Machine-learning estimates for materials that may not exist:

ML-r²SCAN+rVV10 run on orthorhombic Al₁₃O₉ (aluminum oxide) (No. 26), V_O⁰ center, under oxygen-rich conditions finished: ΔEf = 5.64 eV
ML-r²SCAN+rVV10 run on tetragonal SrHI (No. 129), V_I⁰ center, under iodine-rich conditions finished: ΔEf = 3.77 eV
ML-r²SCAN run on orthorhombic Sc-Sn compound Sc₂Sn₃ (No. 64), V_Sc⁰ center, under scandium-rich conditions finished: ΔEf = 2.18 eV
ML-r²SCANh run on monoclinic Mg₂Be₃Cr₂Se₈ (magnesium beryllium chromium selenide) (No. 8), V_Se⁰ center, under selenium-rich conditions finished: ΔEf = 2.92 eV